Values estimated by a neural network for known or invented materials.

the (100) LaS2GeSb surface (P4/nmm) was studied in ML-r2SCAN, where its γ_surf equals 0.40 J/m2.